Output of a DFT surrogate for real and hypothetical materials (not first-principles results):

[ML-r2SCAN] crystalline HfV on amorphous ZrO2 (remark: a learned potential made the glass): unrelaxed work of separation = 4.51 J/m²
[ML-PBEsol] rhombohedral Zn8TiHf3O16(21-31) surface (space group R-3): ionization potential = 6.10 eV
[ML-r²SCAN+rVV10] arsenic(01-12)/monolayer zirconium disulfide contact: unrelaxed work of separation = 0.36 J/m²
[ML-r²SCAN+rVV10 with HSE06 band edges] niobium carbide (100)/monolayer titanium trisulfide contact (remark: this method failed a lab check): electron barrier = 0.11 eV
[ML-r²SCAN+rVV10 with HSE06 band edges] platinum(110)/monolayer tungsten diselenide contact (remark: this method failed a lab check): electron barrier = 1.02 eV
[ML-r²SCAN and r²SCAN+rVV10] orthorhombic SbPO4 (space group Pnma): static permittivity = 16.7
[ML-r2SCAN] amorphous hafnium tungsten strontium oxynitride (Hf0.69W0.2Sr0.11O1.763N0.218) (remark: a learned potential made the glass): static dielectric constant = 17.3
[ML-HSE06] Rb3Cu2TeBr3Cl6 (space group P21/c): electronic permittivity = 3.64
[ML-r2SCAN] tetragonal Al3PdIr2 (space group P4/mmm): predicted band gap = 0.00 eV
[ML-r²SCAN+D4] LaTe3 (space group Cmcm): bulk modulus = 39.7 GPa
[ML-r²SCAN+rVV10] amorphous Al0.39Ga0.37Hf0.24Ox (remark: a learned potential made the glass): formation energy = -2.91 eV/atom
[ML-PBEsol] tetragonal CaZr2(001) surface (space group I4/mcm): work function = 2.90 eV